ML estimates (not simulated directly).

When AgLaS3Sr (Cmcm, orthorhombic) is calculated with ML-r²SCAN+rVV10, the elastic constant (C13) is 25 GPa.
When maricite-type sodium cobalt phosphate is calculated with ML-r²SCAN+U, the elastic constant (C13) is 66 GPa.
We ran ML-r2SCAN meta-GGA on CuGe2Y3 (Pnma, orthorhombic) and found that its elastic constant (C13) is 46 GPa.
We ran ML-r²SCAN+rVV10 and r²SCAN on BiSbSe4Sr2Te2 (P-31c, trigonal) and found that its elastic constant (C13) is 23 GPa.